Surrogate-model predictions for materials that may not exist (not simulated directly)

Q: What does ML-r²SCAN give for Fe3Te4Pd9Pt2 (Fm-3m)?
A: The formation energy is -0.1 eV per atom.

Task: estimate the ML-r²SCAN result for Ru3Sr on amorphous Al2O3 with 2 O/nm² between them (remark: a learned potential made the glass; this method failed a lab check).
Answer: effective work function 3.3 eV

Task: estimate the ML-r2SCAN+rVV10 result for the Mg–Be antisite pair in tetragonal magnesium beryllium selenide MgBeSe2 (I-42d, no. 122) (charge: 0).
Answer: energy to exchange two nearby atoms 0.1 eV

Task: estimate the ML-r2SCAN+rVV10 result for Ga4Sn4PbSe11 (Pbam).
Answer: predicted band gap 1.3 eV

Q: What does ML-r2SCAN+rVV10 with HSE06 band edges give for orthorhombic ZnCl2(010)/cubic Li2Se(110)?
A: The valence offset (film less substrate) is -2.2 eV.

Q: What does ML-r2SCAN+rVV10 give for Sr4GeAs4 (P42/nmc)?
A: The formation energy is -1.2 eV per atom.

Task: estimate the ML-r2SCAN+rVV10 with HSE06 band edges result for a cubic RuAl(110)/cubic CeO2(111) stack (remark: this method failed a lab check).
Answer: electron barrier 0.8 eV

Q: What does ML-r²SCAN give for the (210) face of cubic barium ruthenium hydride Ba2RuH6 (Fm-3m, no. 225) (from the bulk band edges)?
A: The ionization energy is 3.6 eV.

Task: estimate the ML-HSE06 result for Y on Ca's site in Ca7ZnS8 (F-43m) (remark: further charges may be stable).
Answer: transition level above valence band (+1/0) 3.6 eV

Task: estimate the ML-r2SCAN+rVV10 result for amorphous Si85La9Al6 oxynitride with 50% N (remark: a learned potential made the glass).
Answer: density 3.2 g/cm³

Task: estimate the ML-r2SCAN+rVV10 with HSE06 band edges result for a tetragonal BaNb4O6(001)/hexagonal AlN(11-20) stack, fit 2 (remark: this method failed a lab check).
Answer: electron barrier 3.0 eV

Q: What does ML-r²SCAN give for an amorphous SiO2/HfO2 gate stack with 50% Ga–50% Lu oxide dipole layer (remark: a learned potential made the glass; this method failed a lab check; the HfO2 is largely crystalline)?
A: The threshold shift is -0.08 V.

Q: What does ML-r²SCAN give for PbZn7Se8 (P-1)?
A: The mean linear thermal expansion at 300 K is 9 ppm/K.

Q: What does ML-r2SCAN+rVV10 give for Sn(100) on BaSO4(001) (baryte structure) (remark: this method failed a lab check)?
A: The work of separation is 0.3 J/m².

Task: estimate the ML-r²SCAN result for La2Cu3Zn (P63/mmc).
Answer: formation energy -0.2 eV per atom

Task: estimate the ML-r2SCAN+rVV10 result for orthorhombic Ca2MgNi2Bi5 intermetallic (Pna21, no. 33).
Answer: plasma frequency 3.1 eV

Q: What does ML-r2SCAN+rVV10 give for tetragonal silver cadmium tin telluride Ag2CdSnTe4 (I-42m, no. 121) (at 300 K)?
A: The isotopically pure lattice thermal conductivity is 1.0 W/(m K).

Q: What does ML-r2SCAN+rVV10 give for TiN(001) deposited on zircon-structured YVO4(100) (remark: this method failed a lab check)?
A: The work of separation is 0.9 J/m².

Q: What does ML-r²SCAN give for Ra5Sr6La4O30 (P-1)?
A: The electronic permittivity by r2SCAN is 3.5.

Task: estimate the ML-DD-RSH-CAM result for Mg on Tl's site in SiInTlSe (R3m) (remark: further charges may be stable).
Answer: transition level above valence band (0/-1) 0.6 eV

Q: What does ML-r2SCAN+rVV10 give for the (131) face of monoclinic lithium vanadium selenide LiVSe2 (C2/m, no. 12)?
A: The surface energy is 0.5 J/m².

Task: estimate the ML-HSE06 result for triclinic ordered Rb1.5Li0.5NpO3 (P-1, no. 2).
Answer: predicted band gap 2.9 eV

Task: estimate the ML-r2SCAN+U+rVV10 result for monoclinic silver chromium bromide AgCrBr4 (P2/m, no. 10) (at 300 K).
Answer: isotopically pure lattice thermal conductivity 1.5 W/(m K)

Task: estimate the ML-r2SCAN and HSE06 result for monoclinic calcium silver hafnium oxide CaAg2HfO4 (P2/c, no. 13).
Answer: electronic permittivity 4.3

Q: What does ML-r2SCAN, quasi-harmonic to first order give for monoclinic lanthanum iridium germanide La2Ir3Ge9 (C2/c, no. 15)?
A: The mean linear thermal expansion at 300 K by r2SCAN is 10 10⁻⁶/K.

Q: What does ML-r²SCAN give for the (11-1) face of monoclinic lithium nickel indium oxide Li2Ni2InO5 (C2/m, no. 12)?
A: The surface energy is 1.0 J/m².

Q: What does an ML model of a dielectric-dependent hybrid+SOC give for the Sr0.5Pb0.5Zr0.75Hf0.25O3–PbHf0.75Ti0.25O3 heterointerface (substrate: KNbO3(001)) (remark: this method failed a lab check)?
A: The electron barrier from the first layer into the second is -0.9 eV.

Q: What does ML-HSE06 give for monoclinic lead zirconium oxide Pb3ZrO8 (C2/c, no. 15)?
A: The predicted band gap is 1.8 eV.

Task: estimate the ML-r2SCAN+rVV10 with HSE06 band edges result for a tetragonal MoO2(101)/orthorhombic SrCaSn(100) stack, fit 2 (remark: this method failed a lab check).
Answer: electron barrier 0.5 eV

Task: estimate the ML-HSE06+SOC result for the In0.25Ga0.75As0.125Sb0.875–InP heterointerface (substrate: Al0.4375Ga0.5625Sb(001)) (remark: this method failed a lab check).
Answer: electron barrier from the first layer into the second -0.2 eV

Q: What does ML-r²SCAN give for the (112) face of tetragonal BaIr2Tc2 intermetallic (I4/mmm, no. 139)?
A: The work function is 3.4 eV.

Task: estimate the ML-r2SCAN+rVV10 with HSE06 band edges result for an orthorhombic Ag3Sn(100)/monoclinic NdPO4(010) stack (remark: this method failed a lab check; 4f levels left out).
Answer: electron barrier 3.5 eV